Throughout this document, values are a machine-learned model's estimates of what the named functional would produce, not calculations or measurements. Some random noise has been added.

Estimated HSE06 predicts the binding energy (positive if they attract) (between neutral defects) for Li on Ga's site next to interstitial Ag in β-Ga2O3 (C2/m) to be 4.73 eV.
The predicted binding energy (positive if they attract) (between neutral defects) for Ge on Zn's site next to interstitial Au in zinc-blende ZnSe (F-43m), using estimated HSE06, is about 2.1 eV.
The entry for the boron interstitial complexed with the niobium interstitial (Bᵢ–Nbᵢ) in θ-Al₂O₃ (C2/m) records the estimated HSE06 binding energy Eb for neutral defects (energy cost of separating the pair) as 2.8 eV.
For the binding energy (positive if they attract) (between neutral defects) of a ruthenium-for-zinc substitution next to a phosphorus-for-zinc substitution in zinc oxide (ZnO), estimated HSE06 yields about 0.7 eV.
The entry for the S–Al complex (S_i–Al_i) in MgO (#225) records the estimated HSE06 E_b for neutral pair from neutral constituents (positive = bound) as 8.00 eV.
For the E_bind (neutral pair from neutral constituents, positive means attraction) of the (Bi_As + Sb_As) complex in cubic GaAs, estimated HSE06 yields about 0.24 eV.
Going by estimated HSE06, the pair binding energy (neutral defects, positive means attraction) for the complex formed by Sc on the La site and Cu in an interstitial position in hexagonal La₂O₃ (P3̄m1, trigonal) should be 1.0 eV.
Next is the Nᵢ–Niᵢ pair in rutile tin dioxide, where estimated HSE06 puts the binding energy Eb for neutral pair from neutral constituents (isolated defects minus complex) at 3.37 eV.
Applied to a platinum–chlorine defect pair ($\mathrm{Pt_{i}}$–$\mathrm{Cl_{O}}$) in anatase O$_2$Ti (I4$_1$/amd, tetragonal), estimated HSE06 gives the binding energy (positive if they attract) (between neutral defects) as about -0.4 eV.
In the estimated HSE06 description of As on B's site next to Se on N's site in h-BN (P63/mmc), the binding energy Eb (positive = bound) for neutral pair from neutral constituents is 2.30 eV.
For reference, the estimated HSE06 complex binding energy for neutral defects (energy released on pairing) for a nitrogen substitutional on oxygen next to a magnesium substitutional on hafnium in o-HfO₂ (Pca2₁, #29) is 0.5 eV.
Estimated HSE06 puts the binding energy of the complex (neutral pair from neutral constituents, positive if bound) for a B_Zr-Mn_i pair in monoclinic O2Zr (P2_1/c) at 5.1 eV.
Modelling the Sn-vacancy pair (Sn_{Al}–V_{O}) in rhombohedral lanthanum aluminum oxide with estimated HSE06, one finds that the binding energy (positive if they attract) (between neutral defects) is 1.91 eV.
In the estimated HSE06 description of the Ti–vacancy complex (Ti<sub>i</sub>–V<sub>Ce</sub>) in ceria (CeO<sub>2</sub>) (Fm-3m), the E<sub>bind</sub> (neutral pair from neutral constituents, positive = bound) is 7.43 eV.
The entry for a vacancy of Si next to interstitial Zn in HfSiO4 (I41/amd) records the estimated HSE06 pairing energy (neutral pair from neutral constituents, > 0 is attractive) as 9.34 eV.
In estimated HSE06, the pair binding energy (positive means attraction) for neutral defects associated with interstitial S next to interstitial Sc in MgO (Fm-3m) is 9.2 eV.
Going by estimated HSE06, the binding energy of the complex (> 0 is attractive) for neutral pair from neutral constituents for the Ag-Te pair (Ag_i–Te_As) in CuAu-type In0.5Ga0.5As (alloy in an ordered configuration) should be -0.03 eV.
For a system consisting of the palladium-gold pair (Pd<sub>i</sub>–Au<sub>i</sub>) in monoclinic ZrO<sub>2</sub>, the estimated HSE06 association energy for neutral pair from neutral constituents (positive if bound) is 2.28 eV.
